{"compound": "LaCoInO5", "space_group": "No. 148", "method": "ML-r²SCAN+U, with HSE06's ε∞", "static permittivity": 21}
{"compound": "AgSe2O5", "space_group": "No. 60", "method": "ML-r2SCAN meta-GGA", "static permittivity": 11}
{"compound": "langbeinite-type Rb2Mg2(SO4)3", "method": "ML-HSE06 hybrid DFT", "static permittivity": 6.5}
{"compound": "MnThGeO6", "space_group": "Cmcm", "method": "ML-r²SCANh", "static permittivity": 20}
{"compound": "HgMg3Te4", "space_group": "C2", "method": "ML-HSEsol", "static permittivity": 9}
{"compound": "La2Mn2O5", "space_group": "No. 84", "method": "ML-r2SCAN meta-GGA", "static permittivity": 21}
{"compound": "Ba2(H2AsO3)2(C2O4)", "space_group": "No. 15", "method": "ML-r²SCAN and r²SCAN+rVV10", "static permittivity": 7}
{"compound": "Sr5MgAg4Sn2O12", "space_group": "No. 15", "method": "ML-r2SCAN meta-GGA", "static permittivity": 13}
{"compound": "Ca5Rh6V4O24", "space_group": "No. 98", "method": "ML-HSE06 hybrid DFT", "static permittivity": 11}
{"compound": "Ca4BiAsO", "space_group": "No. 107", "method": "ML-r2SCAN meta-GGA", "static permittivity": 19}
{"compound": "NaCoTaO4", "space_group": "No. 60", "method": "ML-r²SCAN+U and HSE06", "static permittivity": 15}
{"compound": "GaZr2TaO8", "space_group": "No. 121", "method": "ML-r2SCAN meta-GGA", "static permittivity": 33}
{"compound": "cadmium thioindate", "space_group": "No. 121", "method": "ML-r²SCAN and r²SCAN+rVV10", "static permittivity": 9}
{"compound": "Sr2CuF6", "space_group": "No. 64", "method": "ML-r2SCAN meta-GGA", "static permittivity": 7}
{"compound": "NaGaF4", "space_group": "No. 88", "method": "ML-r2SCAN meta-GGA", "static permittivity": 7}
{"compound": "Hf3MnO8", "space_group": "No. 3", "method": "ML-r2SCAN meta-GGA", "static permittivity": 22}
{"compound": "CuFe2InSe4", "space_group": "No. 121", "method": "ML-r²SCAN and PBEsol+U", "static permittivity": 13}
{"compound": "potassium metaniobate", "space_group": "No. 161", "method": "ML-HSE06 hybrid DFT", "static permittivity": 37}
{"compound": "ScBi(PO4)2", "space_group": "No. 119", "method": "ML-r2SCAN meta-GGA", "static permittivity": 16}
{"compound": "Zn3Cd3PbSe4S4", "space_group": "No. 40", "method": "ML-r2SCAN meta-GGA", "static permittivity": 12}
{"compound": "double perovskite Gd2MgTiO6", "method": "ML-r2SCAN meta-GGA", "static permittivity": 26}
{"compound": "BaAgAsS4", "space_group": "No. 166", "method": "ML-r²SCAN and r²SCAN+rVV10", "static permittivity": 11}
{"compound": "CeH2IBr", "space_group": "No. 150", "method": "ML-r²SCAN and r²SCAN+rVV10", "static permittivity": 11}
{"compound": "Zn2GaSbO6", "space_group": "No. 146", "method": "ML-r²SCAN+U and HSE06", "static permittivity": 15}